Surrogate-model predictions

With surrogate DFT-HSE06, we obtain for the Mo_{Ca}-H_{i} complex in alpha-CaF2 an association energy (Mo_{Ca}[2+] + H_{i}[+] -> (Mo_{Ca}–H_{i})[3+], positive if bound) of -0.78 eV.
Calculations on a complex of a Fe dopant on a Sn site and a Re dopant on a Sn site in rutile SnO2 with surrogate DFT-HSE06 yield an association energy (Fe_{Sn}[0] + Re_{Sn}[3+] -> (Fe_{Sn}–Re_{Sn})[3+], positive if bound) of 0.38 eV.
Calculations on the Al_{Si}-V_{Si} complex in diamond cubic Si (Fd-3m, No. 227) with ML-estimated DFT-HSE06 yield an association energy (Al_{Si}[-] + V_{Si}[2+] -> (Al_{Si}–V_{Si})[+], positive if bound) of 1.73 eV.
Calculations on the Be_{In}-Ca_{Zn} complex in InGaZnO4 (P2/m, No. 10) (atomically ordered alloy) with ML-DFT-HSE06 yield an association energy (EF at midgap, positive if bound) of 0.3 eV.
Calculations on the Cu_{i}-Na_{i} complex in cubic Y2O3 (Ia-3, No. 206) with ML-predicted DFT-HSE06 yield an association energy (Cu_{i}[-] + Na_{i}[+] -> (Cu_{i}–Na_{i})[0], positive if bound) of 0.62 eV.
With ML-estimated DFT-HSE06, we obtain for the Li_{Ga}-Re_{Ga} complex in beta-Ga2O3 an association energy (Fermi level at the host's own trapped hole's level, positive if bound) of -0.26 eV.
Calculations on the Cl_{Se}-Nb_{Zn} complex in zinc-blende ZnSe (F-43m, No. 216) with ML-estimated DFT-HSE06 yield an association energy (Cl_{Se}[+] + Nb_{Zn}[+] -> (Cl_{Se}–Nb_{Zn})[2+], positive if bound) of -0.25 eV.
Calculations on the Sn_{Al}-Y_{Al} complex in wurtzite AlN with surrogate DFT-HSE06 yield an association energy (neutral defects, positive if bound) of 0.18 eV.
Calculations on As on Ge's site next to interstitial O in zinc-blende SiGe (F-43m) (an ordered alloy) with ML-predicted DFT-HSE06 yield an association energy (As_{Ge}[+] + O_{i}[0] -> (As_{Ge}–O_{i})[+], positive if bound) of 0.15 eV.
Calculations on P on Hf's site next to interstitial F in HfSiO4 (I41/amd) with surrogate DFT-HSE06 yield an association energy (P_{Hf}[+] + F_{i}[+] -> (P_{Hf}–F_{i})[2+], positive if bound) of 0.45 eV.
With estimated DFT-HSE06, we obtain for F on O's site next to W on Zr's site in monoclinic ZrO2 (P21/c) an association energy (neutral defects, positive if bound) of 0.59 eV.
With ML-estimated DFT-HSE06, we obtain for Al on C's site next to interstitial Cu in C (Fd-3m) an association energy (Al_{C}[-] + Cu_{i}[+] -> (Al_{C}–Cu_{i})[0], positive if bound) of 1.73 eV.
Calculations on a defect pair of a hydrogen interstitial and a vanadium interstitial in anatase TiO2 (I41/amd, No. 141) with surrogate DFT-HSE06 yield an association energy (H_{i}[+] + vanadium_{i}[+] -> (H_{i}–vanadium_{i})[2+], positive if bound) of 0.05 eV.
With surrogate DFT-HSE06, we obtain for the Br_{P}-Cd_{Ga} complex in zinc-blende GaP (F-43m, No. 216) an association energy (Br_{P}[+] + Cd_{Ga}[-] -> (Br_{P}–Cd_{Ga})[0], positive if bound) of 0.7 eV.
With ML-DFT-HSE06, we obtain for Li on In's site next to Y on In's site in zinc-blende InP (F-43m) an association energy (Li_{In}[0] + Y_{In}[0] -> (Li_{In}–Y_{In})[0], positive if bound) of 0.19 eV.
Calculations on the Ag_{In}-C_{O} complex in c-In2O3 with ML-predicted DFT-HSE06 yield an association energy (Ag_{In}[2-] + C_{O}[6+] -> (Ag_{In}–C_{O})[4+], positive if bound) of 4.41 eV.
With surrogate DFT-HSE06, we obtain for the As_{Al}-Zr_{Al} complex in α-Al2O3 an association energy (neutral defects, positive if bound) of 1.27 eV.
With ML-estimated DFT-HSE06, we obtain for the Al_{La}-Cu_{i} complex in hexagonal La2O3 an association energy (neutral defects, positive if bound) of 0.83 eV.
Calculations on Fe on Ga's site next to Lu on Ga's site in wurtzite GaN (P63mc) with ML-DFT-HSE06 yield an association energy (EF at the VBM, positive if bound) of 0.1 eV.
Calculations on the F_{O}-Mn_{i} complex in ferroelectric orthorhombic HfO2 with estimated DFT-HSE06 yield an association energy (F_{O}[-] + Mn_{i}[-] -> (F_{O}–Mn_{i})[2-], positive if bound) of 0.88 eV.
Calculations on the Cl_{As}-C_{i} complex in cubic BAs (F-43m, No. 216) with estimated DFT-HSE06 yield an association energy (EF at the CBM, positive if bound) of 1.36 eV.
Calculations on the La_{Si}-V_{Si} complex in zircon (ZrSiO4) with estimated DFT-HSE06 yield an association energy (neutral defects, positive if bound) of 2.19 eV.
With estimated DFT-HSE06, we obtain for Si on N's site next to Sn on Si's site in β-Si3N4 (P63/m) an association energy (Si_{N}[2+] + Sn_{Si}[0] -> (Si_{N}–Sn_{Si})[2+], positive if bound) of 2 eV.
With ML-estimated DFT-HSE06, we obtain for the F_{C}-S_{C} complex in 4H-SiC an association energy (F_{C}[-] + S_{C}[0] -> (F_{C}–S_{C})[-], positive if bound) of 1.66 eV.